- Ga₂TiO₄F₂ (space group P4₂/m, #84): ML-r2SCAN shear modulus of elasticity 75 GPa
- Ge₂₇.₃Ta₅.₂O₆₇.₅ glass: an ML model of a learned potential ρ_mass 3.82 g/cm3